Y6IrAl2 (space group P-62m); ML-DFT-r2SCAN; cohesive energy 4.8 eV per atom